Estimates, from a fitted model

The ML-estimated band gap of C0.96Sn0.04 is generally given as 5.18 electron volts.
In BaBrCl the ML-estimated refractive index n is 1.83 at room temperature.
Parameter used for YbTaSe4 — ML-estimated fundamental gap: 0.15 electronvolts
Zn0.98Hg0.02Se has an ML-estimated band-gap energy of 2.72 eV.
Hint: DyOs3Si2 has an ML-estimated resistivity ρ of 6.4 μΩ cm.
Chapter 3 focuses on Ca2MgFeO3Se, with an ML-estimated mean atomic volume of 14.6 Å^3.
Panel (b): RbSrF2.7H0.3, room-temperature ML-estimated fundamental gap 9.65 eV.
The room-temperature ML-estimated formation enthalpy of K5BiS4 comes to -1.04 eV/atom.